Compound; Space group; Case; Method; Remark; Result
LiAg3Au4; I4/mmm, No. 139; (112) surface plane; ML-r²SCAN; -; surface energy 1.0 J/m2
MgFeO(BO3) warwickite; -; -; ML-r²SCAN+U; -; estimated band gap 2.3 eV
C3H5CuIN3S; P2_1/c, No. 14; -; ML-r²SCAN; -; mean lattice thermal conductivity with one isotope of each element at 300 K by the Boltzmann equation in r2SCAN 0.9 W/(m K)
Ba2Ca4TiPd; Cmcm; -; ML-GGA-PBEsol; -; formation energy -0.1 eV/atom
Ta2Nb2Pd3C6; P4/mcc, No. 124; -; ML-r²SCAN; -; shear modulus 127 GPa
junction between PbTi0.5Sn0.5O3 and PbGe0.25Ti0.75O3, strained to PrScO3 (001); -; -; an ML model of a dielectric-dependent hybrid with spin–orbit coupling; this method failed a lab check; electron barrier from the first layer into the second -0.5 eV
Lu3CuGeSe7; P6_3, No. 173; Ge antisite on the Lu site, under the most favorable growth conditions for the defect; ML-r²SCAN with HSE06 band edges; further charges may be stable; formation energy with Fermi level in mid gap 0.6 eV
MnRuAlSi2; I4mm, No. 107; -; ML-r²SCAN, quasi-harmonic to first order; -; mean linear thermal expansion at 300 K by r2SCAN 8 10⁻⁶/K
Heusler Ni2HfGa; -; -; ML-r²SCAN; -; bulk modulus 180 GPa
junction between β-Al0.25In0.25Ga1.5O3 and β-In0.5Al1.5O3, strained to β-Ga2O3 (−201); -; -; an ML model of a dielectric-dependent hybrid with spin–orbit coupling; this method failed a lab check; electron barrier from the first layer into the second 0.9 eV
Y5ThN6; C2/m; (100) surface; ML-RPBE; -; adsorption energy of H by RPBE -0.1 eV
α-W; -; dilute Mg dopant; ML-r²SCAN; -; heat of solution from its element 1.3 eV
Ti4Mo2Cu3C3; C2/c, No. 15; -; ML-r²SCAN; -; plasma frequency 2.4 eV
K2NaPaTe4; P2/m, No. 10; (100) surface plane; an ML model of the study of adsorption in HSE06 (starting from r²SCAN's structures); -; adsorption energy of S by HSE06 0.2 eV
MnGa2Si3; Pbcn; -; ML-r²SCAN; -; estimated band gap 0.0 eV
amorphous Te52La48 oxide; -; -; ML-r²SCAN; a learned potential made the glass; static dielectric constant 18
ONb7; R-3m; (01-12) surface; ML-r²SCAN; -; work function 4.0 eV
VHfSbO6; P4_2nm, No. 102; -; ML-r²SCAN+U; -; estimated band gap 1.6 eV
amorphous SiO2/HfO2 interface modified by an oxide layer of 75 at.% La and 25 at.% Eu on a cation basis; -; -; ML-r²SCAN; "a learned potential made the glass; this method failed a lab check; the HfO2 is largely crystalline"; threshold shift -0.60 V
BaMgSnSiP4; Pc; (010) surface; ML-r²SCAN; -; ionization potential 4.6 eV
Rh2GeS4; C2/m; -; ML-r²SCAN+rVV10; -; formation energy -0.5 eV/atom
amorphous W0.82B0.18; -; -; ML-r²SCAN; a learned potential made the glass; density 16.6 g/cm³
AgZn2AlS4; I-42m; N on S's site, in the growth that favours it most; ML-r²SCAN with HSE06 band edges; further charges may be stable; formation energy with Fermi level in mid gap 2.5 eV
Al0.75Ga0.25N/In0.3125Al0.6875N on GaN(0001); -; -; ML-HSE06 with spin–orbit coupling; this method failed a lab check; electron barrier from the first layer into the second -1.1 eV